Rb2Li3GaS4 (Ibam) by ML-r²SCAN -> low-frequency dielectric constant 8.2
Zn2TiO4 (P4322), Cu on Ti's site, in the growth that favours it most by ML-r2SCAN with HSE06 band edges (remark: further charges may be stable) -> ΔHf (EF = E_VBM + Eg/2) 1.28 eV
amorphous ZrO2–largely disordered MgRu interface by ML-r²SCAN (remark: a learned potential made the glass) -> W_sep (unrelaxed) 3.68 J/m2
C2H9Br2NNiO4 (P21) by ML-r2SCAN+U+rVV10 -> electron effective mass m* 30 m_e
RuAl(110) in contact with Nb-terminated Nb2AlC(0001) by ML-r2SCAN+rVV10 (remark: this method failed a lab check) -> W_sep 5.19 J/m2
HfZrFe2Si2P2 (R3) by ML-r²SCAN -> bulk modulus 145 GPa
Ag2Al2Te3Se (C2) by ML-r²SCAN -> electronic dielectric permittivity εel (r2SCAN meta-GGA) 7.24
Ca6Sb2AsP (P21/c), Ge_P by ML-r2SCAN+rVV10 with HSE06 band edges (remark: further charges may be stable) -> (-/0) defect level above the top of the valence band 0.73 eV
MnPt(001) [P4/mmm]/CdS(100) [F-43m] interface by ML-r2SCAN+rVV10 with HSE06 band edges (remark: this method failed a lab check) -> n-type Schottky barrier 0.64 eV
Hf3WCo4Ge4 (P-3m1), (01-14) surface by ML-r²SCAN -> E_surf 2.05 J/m2
Y2Pt4InSi3 (P-4m2) by ML-r²SCAN -> shear modulus μ 38.6 GPa
MoRh3 on AlGaAs2(001) by ML-r²SCAN -> areal energy density of the interface 0.60 J/m2
monolayer WSSe (S side down) on Au(100) by ML-r2SCAN+rVV10 -> Wad (unrelaxed) 0.69 J/m2
NbPuO5 (P-1) by ML-r2SCAN+U, with HSE06's ε∞ -> low-frequency dielectric constant 28.0
PtTe–monolayer SnO interface by ML-r2SCAN+rVV10 -> Wad (unrelaxed) 0.28 J/m2
Sn in hcp Co at 800 K by ML-r²SCAN -> segregation free energy at grain boundaries (ΔF_seg) -0.55 eV